Estimates for ideal, clean interfaces

| formula | theory | remark | work of separation [J/m²] |
|---|---|---|---|
| ReB₂(101̄0) (rhenium diboride type) with a Rh(111) overlayer | ML-estimated r²SCAN+rVV10 | this method has passed no lab check, and failed one on pairs that react | 5.2 |